# Properties predicted by machine learning (not calculations)

Ta [P6_3/mmc], Ru in dilute solid solution
functional: ML-r²SCAN
dissolution energy from the elemental solute: -0.80 eV